Estimates, from a fitted model

For each compound: ML-estimated formation enthalpy [eV/at.]; ML-estimated Debye temperature Θ_D [K]; ML-estimated melting point [K]; ML-estimated heat conductivity [W/(m K)]
CeO (cerium monoxide) is -3.2, 386, 2909, 15.5
Tl2Co20S11 is -0.34, 340, 1245, 2.03
LaY2FeO6 is -3.3, 457, 2147, 3.12
Li2Ir4O9 is -1.2, 354, 1478, 9.8
CePt2 is -1.1, 223, 2130, 9.7
YCdH5SO8 is -1.7, 363, 879, 1.20
ScC0.696N0.174 is -1.0, 653, 2342, 8.3
YbGe3 is -0.45, 292, 1107, 18.7
Ca3Ti2H2Cl2O13 is -2.1, 395, 963, 1.38
GaOBr (gallium oxybromide) is -1.7, 230, 998, 4.62
V2CoC is -0.38, 555, 1889, 27.3
Nb7.7Ni5.3 is -0.19, 375, 1682, 13.8
RbIBr2 (rubidium dibromoiodide) is -1.1, 108, 522, 0.500
Fd-3m Tm2Ru2O7 is -2.5, 459, 2027, 3.54
Ta3AuF18 is -2.9, 178, 491, 1.23
Co1.8Ni0.2F6 is -2.1, 362, 913, 3.45
AgYF4 is -3.3, 316, 1163, 1.60
BaPdO2 is -1.9, 253, 1759, 3.45
Sc6P5 is -1.6, 494, 2398, 13.9
CoCl3 (cobalt trichloride) is -0.9, 228, 515, 1.89
Ni5Sn3 is -0.29, 328, 1323, 25.8
Re3IrO8 is -1.5, 462, 1900, 13.2
ScLi2 is 0.02, 310, 693, 31.6
K1.4Ti2.6Fe0.88O8 is -2.8, 486, 1520, 2.45